yttrium aluminum tantalum oxide (YAl7Ta16O48) in #69; ML-DFT (r2SCAN); cohesive energy per atom 7.19 eV/atom
Y6Hf5Mn4Ga3Rh in #69; ML-DFT (r2SCAN); cohesive energy per atom 4.77 eV/atom